Output of a DFT surrogate for real and hypothetical materials (not simulated directly):

At the ML-r²SCAN level, tetragonal V<sub>4</sub>Mo<sub>3</sub>Cr (space group P4/mmm, tetragonal) shows a ν of 0.348.

At the ML-r²SCAN level, tetragonal Cu<sub>2</sub>AuZn (space group I-4m2, tetragonal) shows a ν of 0.383.

At the ML-r²SCAN level, tetragonal CaZr<sub>2</sub>Pd<sub>3</sub> (space group P4/mmm, tetragonal) shows a ν of 0.353.

According to ML-r2SCAN+rVV10, C10H10CoN4O4 (space group P21/c) has a ν of 0.305.

According to ML-r²SCAN, cubic ordered Mg<sub>2</sub>Sn<sub>0.75</sub>Si<sub>0.25</sub> (space group Pm-3m, cubic) has a ν of 0.181.

At the ML-r²SCAN level, monoclinic Ca<sub>6</sub>Zr<sub>5</sub>NbNiRu<sub>7</sub> (space group P2<sub>1</sub>/m, monoclinic) shows a ν of 0.303.

According to ML-r²SCAN, tetragonal NbCd<sub>3</sub>Mo<sub>2</sub> (space group P4/mmm, tetragonal) has a ν of 0.316.

At the ML-r²SCAN level, Pd4PtIn (space group Cmmm) shows a ν of 0.372.

According to ML-r2SCAN+U, triclinic LiTiO<sub>3</sub> (space group P1, triclinic) has a ν of 0.282.

At the ML-r2SCAN+rVV10 level, rhombohedral InGeS (space group R-3m, rhombohedral) shows a ν of 0.252.

At the ML-r²SCAN level, monoclinic Ti<sub>15</sub>AgPo<sub>12</sub>S<sub>6</sub> (space group C2/m, monoclinic) shows a ν of 0.252.

According to ML-r²SCAN, monoclinic Zr<sub>2</sub>Ni<sub>3</sub>Ir (space group C2/m, monoclinic) has a ν of 0.331.

According to ML-r²SCAN, CaLaAu2 (space group Pmn21) has a ν of 0.353.

At the ML-r²SCAN level, Al4Ni5Te8PdPt2 (space group Cmce) shows a ν of 0.289.

At the ML-r2SCAN+rVV10 level, La4SnTe4 (space group C2/m) shows a ν of 0.262.

According to ML-r2SCAN+rVV10, tetragonal Ni<sub>2</sub>GaAlS<sub>5</sub> (space group P4/nmm, tetragonal) has a ν of 0.308.

At the ML-r2SCAN+rVV10 level, triclinic Be<sub>8</sub>Cu<sub>16</sub>HgGe<sub>7</sub>Te<sub>32</sub> (space group P-1, triclinic) shows a ν of 0.290.

At the ML-r²SCAN level, tetragonal Rh<sub>2</sub>Au<sub>8</sub>P (space group P4/mmm, tetragonal) shows a ν of 0.420.

At the ML-r²SCAN level, tetragonal Y<sub>4</sub>Mg<sub>2</sub>In<sub>3</sub>PtAu<sub>11</sub> (space group I4mm, tetragonal) shows a ν of 0.387.

According to ML-r²SCAN, tetragonal BaCo<sub>2</sub>Si<sub>2</sub> (space group I4/mmm, tetragonal) has a ν of 0.214.

According to ML-r²SCAN, orthorhombic TiNb<sub>2</sub>Si<sub>6</sub> (space group C222, orthorhombic) has a ν of 0.168.

According to ML-r²SCAN, Ca2CuAuP2 (space group P-6m2) has a ν of 0.255.

According to ML-r²SCAN, hexagonal Zn<sub>3</sub>WO<sub>5</sub> (space group P-62m, hexagonal) has a ν of 0.340.

According to ML-r²SCAN, orthorhombic CeFeSiC<sub>3</sub> (space group Fmm2, orthorhombic) has a ν of 0.250.

At the ML-r²SCAN level, Nb2Mo2Sn3 (space group C2/m) shows a ν of 0.296.

According to ML-r²SCAN, tetragonal Ni<sub>3</sub>SbPd<sub>2</sub> (space group P4/mmm, tetragonal) has a ν of 0.381.

At the ML-r2SCAN+U level, orthorhombic TiAl<sub>5</sub>Ni<sub>2</sub>O<sub>11</sub> (space group Imma, orthorhombic) shows a ν of 0.295.

At the ML-r²SCAN level, Sr4Y5In3Ni3 (space group P-1) shows a ν of 0.302.

At the ML-r²SCAN level, tetragonal LaRhAl<sub>3</sub> (space group I4mm, tetragonal) shows a ν of 0.320.

According to ML-r²SCAN, tetragonal PrB<sub>2</sub>O<sub>4</sub>Cl (space group P4/nnc, tetragonal) has a ν of 0.289.

At the ML-r²SCAN level, SrPt2ZnSi (space group I-4m2) shows a ν of 0.397.

According to ML-r²SCAN, orthorhombic MoCu<sub>2</sub> (space group Fddd, orthorhombic) has a ν of 0.326.